Every entry in this file is a machine-learned estimate of what the listed functional would return, not a calculated or measured result. Some random noise has been added.

Note that the surrogate HSE06 pair binding energy for Al at an interstitial site and the Ag_i defect side by side in SiGe, ordered as zinc blende (the real alloy is random) (remark: all defects neutral) is 0.6 eV.
This section concerns a single Zr interstitial bound to the vacancy-centred NV cluster in silicon, whose attachment energy (one extra neutral interstitial joining a neutral cluster, positive if bound) in surrogate HSE06 is about 4.2 eV.
If you need the attachment energy (one extra neutral interstitial joining a neutral cluster, positive if bound) for one Ag atom in an interstitial position trapped by a vacancy with one Zn on neighbouring lattice sites in Si, surrogate HSE06 gives about 4.1 eV.
The surrogate HSE06 functional places the pair binding strength (energy by which the neutral pair lies below its separate neutral constituents) for Mg occupying one Si site paired with an extra Fe atom between lattice sites at nearest-neighbour distance in SiGe, ordered as zinc blende (the real alloy is random) at about 1.5 eV.
Result for the nearest-neighbour pair of a substitutional Fe atom and the Cd_Si substitutional defect in silicon, surrogate HSE06 level, pairing energy (isolated neutral defects minus neutral pair, positive if bound): 0.4 eV.
In the surrogate HSE06 description of the 1NN complex of interstitial W with Ti at a site normally held by Ge in germanium, the neutral complex binding energy is 1.4 eV.
Next is a pair of adjacent defects in SiGe, ordered as zinc blende (the real alloy is random) comprising Cr at a site normally held by Si and O occupying one Ge site, where surrogate HSE06 puts the pairing energy (isolated neutral defects minus neutral pair, positive if bound) at about 2.4 eV.
This section concerns the nearest-neighbour configuration of La on the Si sublattice and a substitutional Ta atom in Si, whose pairing energy (isolated neutral defects minus neutral pair, positive if bound) in surrogate HSE06 is about 3.4 eV.
Note on a vacancy with two Bi on neighbouring lattice sites in silicon with the Co_i defect attached: capture energy (drop in energy on adding one neutral interstitial to the neutral cluster) with surrogate HSE06 is about 2.08 eV.
Within the surrogate HSE06 approximation, the pair dissociation energy (energy needed to split the neutral pair into isolated neutral defects) for the 1NN complex of Pd occupying one Ge site with one Pd atom in an interstitial position in Ge (Fd-3m) takes the value about 1.7 eV.
For interstitial W trapped by the Bi3V complex in Ge, the sequential binding energy (energy with which the preformed neutral cluster holds one further neutral interstitial) at the surrogate HSE06 level of theory is about 1.2 eV.
The predicted pair stabilization energy (energy saved by combining two neutral defects into a neutral complex) for the nearest-neighbour pair of the Na-on-Ge substitution and W on a host lattice site in germanium, using surrogate HSE06, is 2.4 eV.
Surrogate HSE06 predicts the binding energy for a single Mn interstitial and a single Cd atom replacing Ge on neighbouring sites in germanium (remark: all defects neutral) to be 1.52 eV.
The value we adopt for the surrogate HSE06 pair binding energy of the 1NN complex of a single Cl interstitial with one Cd atom in place of a host Ge atom in Ge (Fd-3m) (remark: all defects neutral) is 1.1 eV.
Modelling an extra S atom between lattice sites next to one Sr atom in place of a host Si atom in SiGe (F-43m) with surrogate HSE06, one finds that the complex binding energy (sum of the two neutral formation energies minus that of the neutral pair) is 1.5 eV.
